{"formula": "film of Ni2In3(0001) on CaTiO3(001)", "xc": "ML-r2SCAN+rVV10 with HSE06 band edges", "remark": "this method failed a lab check", "n-type barrier height [eV]": 0.3}
{"formula": "monolayer TiS3 on Ta(111)", "xc": "ML-r2SCAN+rVV10", "unrelaxed work of separation W_sep [J m-2]": 6.7}
{"formula": "CaI2·2H2O", "sg": "C2/m", "xc": "ML-r2SCAN+rVV10", "estimated E_gap [eV]": 4.5}
{"formula": "orthorhombic Mg3NiO4", "sg": "Cmmm", "case": "point defect Mg_{i}", "xc": "ML-r2SCAN with HSE06 band edges", "remark": "further charges may be stable", "(+/0) defect level above the top of the valence band [eV]": 4.5}
{"formula": "melt-quenched amorphous (TiO2)0.575(La2O3)0.25(SiO2)0.175", "xc": "ML-r2SCAN", "remark": "a learned potential made the glass", "total dielectric constant (electronic + ionic)": 22}
{"formula": "monoclinic SnPO3F", "sg": "P21/c", "case": "point defect N_{O}, at the allowed chemical potentials that minimize its formation energy", "xc": "ML-r2SCAN+rVV10 with HSE06 band edges", "remark": "further charges may be stable", "formation energy with the Fermi level at midgap [eV]": 0.9}
{"formula": "rhombohedral RbLaS2", "sg": "R-3m", "xc": "ML-HSE06", "high-frequency dielectric constant": 4.2}
{"formula": "triclinic FeB12S12", "sg": "P-1", "xc": "ML-r2SCAN+rVV10", "effective mass of holes [m₀]": 5}
{"formula": "melt-quenched amorphous (ZnO)0.728(Ga2O3)0.156(HfO2)0.116", "xc": "ML-r2SCAN+rVV10", "remark": "a learned potential made the glass", "energy of formation ΔEf [eV per atom]": -2.0}
{"formula": "orthorhombic Sr9MgInAg11Au24", "sg": "Immm", "case": "interchange of one Au atom and one Ag atom, charge: 0", "xc": "ML-r2SCAN", "antisite pair formation energy (nearby sites) [eV]": -0.1}
{"formula": "monoclinic Na5BiO5", "sg": "Cm", "xc": "ML-r2SCAN", "enthalpy of formation [eV per atom]": -1.5}
{"formula": "R-3m Ba3As2O8(0001) on P-4m2 InGaSb2(112) [zincblende (110)], fit 2", "xc": "ML-r2SCAN+rVV10 with HSE06 band edges", "valence band offset of Ba3As2O8 with respect to InGaSb2 [eV]": -1.9}
{"formula": "Sr2YCu4Zn3", "sg": "P-4m2", "xc": "ML-r2SCAN", "enthalpy of formation [eV per atom]": -0.1}
{"formula": "Ti-doped Cu at 700 K", "xc": "ML-r2SCAN", "free energy of grain boundary segregation [eV]": -0.4}
{"formula": "hexagonal Ta4Rh3Pd9", "sg": "P-6m2", "case": "migration of the rhodium interstitial, path: the easiest", "xc": "ML-r2SCAN on a learned potential's paths", "E_mig [eV]": 0.7}
{"formula": "amorphous Si84Ta11Al5 oxynitride with 34% N", "xc": "ML-r2SCAN", "remark": "a learned potential made the glass", "per-atom formation energy [eV per atom]": -2.2}